crystal & symmetry & functional & bulk modulus [GPa] \\
\hline
Bi₆IrNiRh₇Ru₅ & P4/nmm & ML-r2SCAN+rVV10 & 168 \\
DyScSn₃ & I4mm & ML-r2SCAN+rVV10 & 69 \\
Na3Th(VO4)(V2O7) & P-1 & ML-r2SCAN & 50.8 \\
AlCuTiZr₃ & R3m & ML-r2SCAN & 109 \\
Ni₂Se₆Ta & I4/mmm & ML-r2SCAN+rVV10 & 47.9 \\
CaCdIn₄Se₈ & F4̄3m & ML-r2SCAN+rVV10 & 59 \\
CrNiP₂ & P4/mmm & ML-r2SCAN & 157 \\
PSnZr₃ & Cmcm & ML-r2SCAN & 127 \\
Th6PtC4 & C2/m & ML-r2SCAN & 102 \\
ordered GeTe₀.₅Se₀.₅ & P2₁/m & ML-r2SCAN+rVV10 & 29.0 \\
Co3Mn3S8 & R-3m & ML-r2SCAN & 86 \\
Au₂MnTa & I4/mmm & ML-r2SCAN & 165 \\
Al₂₀Mg₂Pt₅Si₁₀Y₃ & Cm & ML-r2SCAN & 105 \\
Au2RhBaZn & Imm2 & ML-r2SCAN & 83 \\
MoO₆U & P2₁/c & ML-r2SCAN+U & 20.9 \\
Au5Rh6Ga & Immm & ML-r2SCAN & 199 \\
Cs3B3Se10 & P-1 & ML-r2SCAN+rVV10 & 16.9 \\
Ti2V4Nb5 & P-1 & ML-r2SCAN+rVV10 & 146 \\
As₃NaPSe₁₁Ti₅Y₈ & R3̄m & ML-r2SCAN & 65 \\
CuPd₃Sb & P2₁/m & ML-r2SCAN & 154 \\
CoLuO₅Sr & Cc & ML-r2SCAN+rVV10 & 105 \\
AsCa₂Ir₂ & C2/c & ML-r2SCAN & 98 \\
La7Ag3 & P63mc & ML-r2SCAN & 34.8 \\
Ag₃Zn₅ & Im3̄m & ML-r2SCAN & 98 \\